Estimates for ideal, clean interfaces

Within surrogate r2SCAN+rVV10, R-3m Tl2O(0001) on Fm-3m MgO(100) is found to have an ideal work of separation (W<sub>sep</sub>) of 0.49 J/m².
Within surrogate r2SCAN+rVV10, a bcc W(110)/Rb<sub>2</sub>Te(111) stack (remark: this method failed a lab check: work of separation) is found to have an ideal work of separation (W<sub>sep</sub>) of 0.83 J/m².
Im-3m Na(100) on F-43m TiPtGe(100) was studied in surrogate r2SCAN+rVV10 (remark: this method failed a lab check: work of separation), where its ideal work of separation (W<sub>sep</sub>) equals 1.51 J/m².
Within surrogate r2SCAN+rVV10, a Nb<sub>3</sub>Pt(111)/Cu(100) stack is found to have an ideal work of separation (W<sub>sep</sub>) of 3.53 J/m².
Within surrogate r2SCAN+rVV10, a MgPd(100)/TaSi<sub>2</sub>(0001) stack is found to have an ideal work of separation (W<sub>sep</sub>) of 3.48 J/m².
an AuSn(0001)/TiTc(111) stack was studied in surrogate r2SCAN+rVV10, where its ideal work of separation (W<sub>sep</sub>) equals 4.37 J/m².
a Cu<sub>2</sub>GeS<sub>3</sub>(010)/LaOS(111) stack was studied in surrogate r2SCAN+rVV10, where its ideal work of separation (W<sub>sep</sub>) equals 0.58 J/m².
Within surrogate r2SCAN+rVV10, a Mo(111)/Cu<sub>3</sub>Al(100) stack is found to have an ideal work of separation (W<sub>sep</sub>) of 3.56 J/m².
P63/mmc Zn(0001) on I41/amd WB(112) was studied in surrogate r2SCAN+rVV10, where its ideal work of separation (W<sub>sep</sub>) equals 2.34 J/m².
a TbAs(100)/Au(111) stack was studied in surrogate r2SCAN+rVV10, where its ideal work of separation (W<sub>sep</sub>) equals 1.56 J/m².
Fm-3m PbSe(110) on Pa-3 MgSe2(100) was studied in surrogate r2SCAN+rVV10, where its ideal work of separation (W<sub>sep</sub>) equals 0.39 J/m².
Within surrogate r2SCAN+rVV10, NiAl(110) on SnO(001) (litharge structure) (remark: this method failed a lab check: a work of adhesion's change between two substrates) is found to have a separation work of 0.94 J/m².
Within surrogate r2SCAN+rVV10, Fd-3m YPt2(110) on Pm-3m YbIn(110) is found to have an ideal work of separation (W<sub>sep</sub>) of 3.01 J/m².
Within surrogate r2SCAN+rVV10, Fm-3m Rh2P(111) on Cmcm SrSn(010) is found to have an ideal work of separation (W<sub>sep</sub>) of 1.58 J/m².
Within surrogate r2SCAN+rVV10, a ZrTe<sub>5</sub>(010)/NiGe(101) stack is found to have an ideal work of separation (W<sub>sep</sub>) of 1.02 J/m².
a ScAlO<sub>3</sub>(100)/AlAsO<sub>4</sub>(01-12) stack was studied in surrogate r2SCAN+rVV10, where its ideal work of separation (W<sub>sep</sub>) equals 1.79 J/m².
P4/mbm Ta3B2(111) on I4/mcm Zr2Ni(110) was studied in surrogate r2SCAN+rVV10, where its ideal work of separation (W<sub>sep</sub>) equals 4.69 J/m².
Bi<sub>2</sub>O<sub>3</sub>(010) (bismite structure) with a Pb(001) overlayer was studied in surrogate r2SCAN+rVV10 (remark: this method failed a lab check: a work of adhesion's change between two substrates), where its separation work equals 0.41 J/m².
Within surrogate r2SCAN+rVV10, a CdF<sub>2</sub>(110)/Bi<sub>2</sub>Te<sub>2</sub>S(0001) stack is found to have an ideal work of separation (W<sub>sep</sub>) of 0.37 J/m².
Pm-3n V3Si(110) on Fm-3m Pt(111) was studied in surrogate r2SCAN+rVV10, where its ideal work of separation (W<sub>sep</sub>) equals 6.05 J/m².
Within surrogate r2SCAN+rVV10, OsO<sub>2</sub>(110) (rutile structure) with an Al<sub>3</sub>Sc(111) overlayer (remark: this method has passed no lab check, and failed one on pairs that react) is found to have a separation work of 3.47 J/m².
Within surrogate r2SCAN+rVV10, TiO<sub>2</sub>(110) (brookite structure) with a K(110) overlayer (remark: this method failed a lab check: a work of adhesion's change between two substrates) is found to have a separation work of 1.26 J/m².
Within surrogate r2SCAN+rVV10, I41/amd WB(001) on R-3m Sb(0001) is found to have an ideal work of separation (W<sub>sep</sub>) of 1.38 J/m².
Fm-3m Al(110) on Pbam Ru5Si3(110) was studied in surrogate r2SCAN+rVV10, where its ideal work of separation (W<sub>sep</sub>) equals 4.27 J/m².